TiZn2Te4 (P2_1); ML-r2SCAN and r2SCAN+rVV10; ionic dielectric constant ε_ion: 2.85
LuPIrO6 (P-31c); ML-r2SCAN+U and HSE06; ionic dielectric constant ε_ion: 9.1
VRhSbO6 (P42nm); ML-PBEsol+U; ionic dielectric constant ε_ion: 11.0
ZrCs2F6 (P-3m1); ML-r2SCAN and HSE06; ionic dielectric constant ε_ion: 5.3
Bi2Cs3F9 (P-3m1); ML-r2SCAN and r2SCAN+rVV10; ionic dielectric constant ε_ion: 7.9
Ag2SrSiSe3Te (P-1); ML-r2SCAN and r2SCAN+rVV10; ionic dielectric constant ε_ion: 7.3
Ag2CsBS3 (Pnma); ML-r²SCAN; ionic dielectric constant ε_ion: 4.8
ordered Y2Te2.5Se0.5 (Cm); ML-r2SCAN and r2SCAN+rVV10; ionic dielectric constant ε_ion: 9.3
NiVTi2O8 (P2_1/m); ML-PBEsol+U; ionic dielectric constant ε_ion: 29.9
TaNdO4 (Pmc2_1); ML-r²SCAN; ionic dielectric constant ε_ion: 28.8
Pb3Bi2Se2S4 (P-1); ML-r2SCAN and r2SCAN+rVV10; ionic dielectric constant ε_ion: 93
Ti12HfNiO28 (C2/m); ML-r2SCAN+U and HSE06; ionic dielectric constant ε_ion: 74
Co7Mn2Ca2F22 (I422); ML-r2SCAN+U and HSE06; ionic dielectric constant ε_ion: 5.4
PbTi3Cs8F24 (Imm2); ML-r²SCAN; ionic dielectric constant ε_ion: 5.6
Cr3AlLi4O8 (P2/m); ML-r²SCAN; ionic dielectric constant ε_ion: 8.6
MgAl2Ga2O7 (P1); ML-r²SCAN; ionic dielectric constant ε_ion: 5.2
Sc4Dy6Se15 (P3); ML-r2SCAN and r2SCAN+rVV10; ionic dielectric constant ε_ion: 12.6
AlNaF5 (C2/c); ML-r2SCAN+U and HSE06; ionic dielectric constant ε_ion: 2.95
Mg4NF5 (C2/m); ML-r2SCAN and HSE06; ionic dielectric constant ε_ion: 5.5
Ag2SnGeBiSbSe8 (P-1); ML-r2SCAN and r2SCAN+rVV10; ionic dielectric constant ε_ion: 15.9
BiSeO3Br (P2_12_12_1); ML-r²SCAN; ionic dielectric constant ε_ion: 15.2
BiSBr (Pnma); ML-r2SCAN and r2SCAN+rVV10; ionic dielectric constant ε_ion: 28.7
Ga4SiO7TeCl2 (P2_1/m); ML-r2SCAN+U+rVV10 and HSE06; ionic dielectric constant ε_ion: 6.2
AgCdMgBa2Sb3 (F-43m); ML-r2SCAN and r2SCAN+rVV10; ionic dielectric constant ε_ion: 8.1